Please note that all values here are machine-learned estimates of the indicated method's results, not actual calculations or measurements. Some random noise has been added.

ML-estimated r2SCAN predicts the segregation energy (best interface site versus semiconductor bulk, negative values favour pile-up) for P on the Si sublattice at the interface of Si(001) with an overlayer of TaGe2 (remark: an idealized interface) to be about -0.5 eV.
Entry for a single Nb interstitial located at the Si(001)/NiZn boundary (remark: an idealized interface): ML-estimated r2SCAN best-site segregation energy (interface minus semiconductor interior) = about -1.84 eV.
Here the energy of segregation (dopant at the optimal interface site minus dopant in the semiconductor) for C occupying one Si site located at the Si(111)/NbGe2 (CrSi2 type) boundary (remark: an idealized interface) is given by ML-estimated r2SCAN as -0.7 eV.
The predicted segregation energy (best interface site versus semiconductor bulk, negative values favour pile-up) for TiAl3 (D022) on Si(001) with the Al-on-Si substitution at the interface (remark: an idealized interface), using ML-estimated r2SCAN, is -1.56 eV.
In this work, the segregation energy per atom (most stable interface position minus a position inside the semiconductor) for the PdSn3/Si(001) heterointerface hosting the Ga-on-Si substitution (remark: an idealized interface) at the ML-estimated r2SCAN level is -1.08 eV.
Method: ML-estimated r2SCAN; property: segregation energy per atom (most stable interface position minus a position inside the semiconductor); structure: interstitial Ag at the amorphous La2O3/Ge(001) interface (remark: an idealized interface; a learned potential made the glass); value: -1.75 eV.
In the ML-estimated r2SCAN description of the Cr interstitial at the plane of contact between Er (hcp) and Si(110) (remark: an idealized interface), the minimum segregation energy (interface minus semiconductor interior, at the most favourable site) is -2.16 eV.
[ML-estimated r2SCAN] The segregation energy (minimum dopant energy over interface sites minus its energy within the semiconductor) for the Bi_Si substitutional defect in the interfacial region of Cu/Si(111) (remark: an idealized interface) is -0.9 eV.
For B on the Si sublattice at the boundary between Si(001) and a film of ZrOs (relaxed from COD 1523503) (remark: an idealized interface), the best-site segregation energy expected from ML-estimated r2SCAN is about -1.24 eV.
Estimated segregation energy per atom (most stable interface position minus a position inside the semiconductor) for an extra Li atom between lattice sites at the junction of HfSn and SiGe(110) (remark: an idealized interface) (ML-estimated r2SCAN): -0.42 eV.
The ML-estimated r2SCAN result for the segregation energy (dopant energy at the best interface site minus that inside the semiconductor) of the O interstitial located at the Si(111)/Yb3Ge5 (AlB2 type with ordered vacancies) boundary (remark: an idealized interface) is about -1.9 eV.
Our ML-estimated r2SCAN estimate of the segregation energy (negative when the best interface site is more stable than a site inside the semiconductor) for an extra Cr atom between lattice sites placed at the Lu3Si5-on-Si(111) interface (remark: an idealized interface) is -1.69 eV.
The short answer is that the ML-estimated r2SCAN segregation energy for Be substituting for Si placed at the ErBi (relaxed from COD 1539423)-on-Si(110) interface (remark: an idealized interface) is about -1.59 eV.
Within the ML-estimated r2SCAN approximation, the interfacial dopant segregation energy for Te on the Si sublattice at the boundary between SiGe(001) and a film of amorphous Dy0.9Si0.1O1.55 (remark: an idealized interface; a learned potential made the glass) takes the value about -0.7 eV.
The table lists the ML-estimated r2SCAN dopant segregation energy (best interface site relative to the semiconductor interior, negative if the interface is preferred) for the O interstitial at the buried interface of Nb (bcc)-covered Ge(111) (remark: an idealized interface) as -1.9 eV.
Based on ML-estimated r2SCAN, the segregation energy (energy change on moving the dopant from inside the semiconductor to its most stable interface site) for an interface between PdGe and Si(111) containing the B_Si substitutional defect (remark: an idealized interface) is estimated at -0.6 eV.
The ML-estimated r2SCAN data give the dopant segregation energy (best interface site relative to the semiconductor interior, negative if the interface is preferred) for the amorphous HfO2/Si(001) interface with the N interstitial (remark: an idealized interface; a learned potential made the glass) as about -0.96 eV.
